formula & space group & theory & remark & result \\
\hline
AgCuS(110) on tetragonal BaTiO$_3$(210) & - & ML-r²SCAN+rVV10 with HSE06 band edges & - & E$_v$(AgCuS) - E$_v$(BaTiO$_3$) 2.28 eV \\
TiMnGe & P$\bar{6}$2m, #189 & ML-r2SCAN meta-GGA & without LO-TO splitting & ω$_{max}$(Γ) 317 cm-1 \\